Surrogate-model predictions for known or invented materials (not calculations).

ML-r2SCAN+rVV10 run on RuAl(110) on VB(111) (CrB type) (remark: this method failed a lab check) finished: ideal work of separation (W_sep) = 4.73 J/m²
ML-r2SCAN and HSE06 run on Gd3YO6 (Cmc21) finished: static k value = 16.3
ML-r2SCAN+rVV10 run on lorándite TlAsS2(001) on top of cubic BP(110) (remark: this method failed a lab check) finished: separation work = 0.76 J/m²
ML-DFT-r2SCAN run on thallium in aluminum at 650 K finished: segregation free energy at grain boundaries (ΔF_seg) = -0.75 eV
ML-DFT-HSE06 run on Cd2Si3O8 (P21/c), P on Si's site (remark: further charges may be stable) finished: charge-state transition level (0/-) referenced to the VBM = 4.79 eV
ML-DFT-r2SCAN run on MgHfPd (P4mm), neutral Hf vacancy, Hf-rich finished: formation enthalpy = 2.43 eV
ML-r2SCAN+U run on Ca4Zn8MoW2O18 (P2) finished: estimated band gap = 0.93 eV
ML-r2SCAN+U run on HfZrIn2Sb2O12 (P4_2nm), at 300 K finished: kL (no isotope scattering) = 15.5 W/m-K
ML-r2SCAN+U run on Ni5GeS4(BS3)2 (Pnma) finished: B0 = 85 GPa
ML-DFT-r2SCAN run on Na26AlTa7O32 (P1) finished: ΔEf = -2.41 eV per atom
ML-DFT-r2SCAN run on CoAg4Hg4RhO12 (Pmmm) finished: estimated band gap = 0.00 eV
ML-DFT-r2SCAN run on dehydrated hemimorphite (Zn4Si2O7(OH)2) finished: static k value = 5.50
an ML model of a dielectric-dependent hybrid + spin-orbit coupling run on La0.5Y0.5Al0.5Sc0.5O3/CaHfxSn1−xO3 (x = 0.25) heterojunction, (001) orientation, at the in-plane lattice constant of BaTiO3 (remark: this method failed a lab check) finished: conduction band offset Ec(CaHf0.25Sn0.75O3) − Ec(La0.5Y0.5Al0.5Sc0.5O3) = -1.59 eV
ML-r2SCAN+U run on Cs2Pu2O7 (C2/m) finished: estimated band gap = 1.11 eV
an ML model of a dielectric-dependent hybrid + spin-orbit coupling run on K0.5Na0.5Nb0.5Sb0.5O3/KNbTe3 heterojunction, (001) orientation, at the in-plane lattice constant of AgNbO3 (remark: this method failed a lab check) finished: valence band offset Ev(K0.5Na0.5Nb0.5Sb0.5O3) − Ev(KNbTe3) = -0.85 eV
ML-DFT-r2SCAN run on Ba2Ge2Bi (P4/mbm) finished: G = 19.9 GPa
ML-DFT-r2SCAN run on KGaPH (P3m1), at 300 K finished: kL (no isotope scattering) = 5.4 W/m-K
ML-HSE06 + spin-orbit coupling run on GaN/InxAl1−xN (x = 0.0625) heterojunction, (0001) orientation, at the in-plane lattice constant of GaN (remark: this method failed a lab check) finished: conduction band offset Ec(In0.0625Al0.9375N) − Ec(GaN) = 0.99 eV
ML-r2SCAN+rVV10 run on NaGaSe2 (C2/c), (110) surface finished: surface energy per unit area = 0.36 J/m²
ML-r2SCAN+rVV10 run on Gd2Ge2O7 (P41212) finished: electron band mass = 0.48 m0
ML-r2SCAN+rVV10 run on Cs2SrF4 (Cmce) finished: effective hole mass = 8.1 m0
ML-DFT-r2SCAN run on Mo5Si3 contact to GaN(10-10) finished: specific interface energy γi = 2.06 J/m²
ML-r2SCAN+U run on Ag2CoFeO4 (R-3m), at 300 K finished: kL (no isotope scattering) = 34 W/m-K
ML-r2SCAN, quasi-harmonic to first order run on Cs20Ca2Mg3F30 (C2/c) finished: mean linear thermal expansion coefficient at 300 K from r2SCAN = 26.5 ppm/°C
ML-r2SCAN with HSE06 band edges run on KLaNb4O12 (Pmc21), Nb vacancy, in the growth that favours it most (remark: further charges may be stable) finished: formation energy for EF in the middle of the band gap = 4.50 eV
ML-DFT-HSE06 run on SrMg2Sb2 (P-3m1) finished: electronic contribution to the dielectric constant = 8.6
ML-DFT-r2SCAN run on LaFe4Ge (Pnma), (210) surface finished: surface energy per unit area = 1.42 J/m²
ML-r2SCAN+rVV10 run on P-3m1 Sb2Te(0001) on P4mm BaTiO3(100) (remark: this method failed a lab check) finished: separation work = 0.40 J/m²
ML-DFT-r2SCAN run on Ba4CuZn3Sb19(10-11) surface (R3c) finished: surface energy per unit area = 0.34 J/m²
ML-r2SCAN+rVV10 run on a-Ge52Si28H12C8 (1.777 g/cm3) (remark: a learned potential made the glass) finished: ΔEf = 0.31 eV per atom
ML-r2SCAN+rVV10 with HSE06 band edges run on Rh(001) on Li3PO4(110) (lithiophosphate type) finished: φBn = 4.75 eV
ML-DFT-r2SCAN run on ZrMnGa2Cu16Sn2 (R-3m) finished: G = 52 GPa